Output of a DFT surrogate:

| Formula | Method | Work of separation without relaxation [J/m2] |
|---|---|---|
| h-BN monolayer on a Re(0001) electrode | ML-r2SCAN+rVV10 | 0.89 |
| MoSSe monolayer (Se side down) on a HfSiS electrode | ML-r2SCAN+rVV10 | 0.30 |
| SnS2 monolayer on a Ti2CCl2 electrode | ML-r2SCAN+rVV10 | 0.23 |
| ZrSe3 monolayer on an Ag(111) electrode | ML-r2SCAN+rVV10 | 1.15 |
| SnS monolayer on a Pd(110) electrode | ML-r2SCAN+rVV10 | 3.01 |
| WSe2 monolayer on a TiSe2 electrode | ML-r2SCAN+rVV10 | 0.29 |
| PtSe2 monolayer on an As(0001) electrode | ML-r2SCAN+rVV10 | 0.29 |
| HfSe2 monolayer on a Nb2CS2 electrode | ML-r2SCAN+rVV10 | 0.28 |
| monolayer ZrSe2 on Os(10-10) | ML-r2SCAN+rVV10 | 1.67 |
| ZrS2 monolayer on a Mo(110) electrode | ML-r2SCAN+rVV10 | 2.50 |
| monolayer BiOCl on Pb(111) | ML-r2SCAN+rVV10 | 0.29 |
| SnS2 monolayer on a Cu(111) electrode | ML-r2SCAN+rVV10 | 1.96 |